According to ML-r2SCAN with HSE06 band edges, Se on the F site in BaGaBO3F2 (P6_3/m) (growth conditions giving the lowest defect formation energy) (remark: further charges may be stable) has a defect formation enthalpy with the Fermi energy at midgap of 2.6 eV. At the ML model of a learned potential level, amorphous germanium-tellurium-sulfur (17 at.% Ge, 35 at.% Te and 48 at.% S) shows a ρ_mass of 3.8 g cm⁻³. According to ML-r2SCAN with HSE06 band edges, Te on B's site in CaMgB6Te7S4 (P1) (remark: further charges may be stable) has a (0/-1) CTL above the VBM of 1.2 eV. At the ML-r2SCAN+rVV10 with HSE06 band edges level, AlGaAs2(112) [zincblende (110)] covered by K2SiF6(110) shows a valence band offset ΔE_v (positive if lower in AlGaAs2) of -6.4 eV. At the ML model of a dielectric-dependent hybrid + spin-orbit coupling level, β-Al1.5Ga0.5O3/β-AlGaO3 on β-Al0.5In0.25Ga1.25O3(010) (remark: this method failed a lab check) shows a valence band offset ΔE_v (positive if lower in β-AlGaO3) of -0.1 eV. According to ML-r2SCAN+rVV10 with HSE06 band edges, ScAlN2(100) [wurtzite (11-20)] covered by KCl(100) has a valence band offset ΔE_v (positive if lower in ScAlN2) of -3.5 eV. According to ML-r2SCAN+rVV10 with HSE06 band edges, ScS(100)/AlGa3N4(010) [wurtzite (11-20)] (remark: this method failed a lab check) has an n-SBH of 1.1 eV. According to an ML model of the study of adsorption in HSE06 (starting from r2SCAN's structures), the (001) face of W5AsTa12 (Cmme) has an E_ads(H) from HSE06 of -1.1 eV. According to an ML model of a dielectric-dependent hybrid + spin-orbit coupling, AgNbO3/Ca0.5Pb0.5SnO3 on LaAlO3(001) (remark: this method failed a lab check) has a conduction band offset ΔE_c (positive if lower in AgNbO3) of 1.6 eV. According to ML-DFT-r2SCAN, the (111) face of IrLa2CaBa (P4/mmm) has a CO adsorption energy (r2SCAN) of -2.4 eV. According to ML-DFT-r2SCAN, amorphous SiO2/HfO2 with an oxide layer of 75% Te and 25% Ta (remark: a learned potential made the glass; this method failed a lab check; the HfO2 is largely crystalline) has a ΔV_th of -0.82 V. At the ML-DFT-r2SCAN level, Cu4La3Sb2P2 (I4mm) shows an estimated energy gap of 0.0 eV.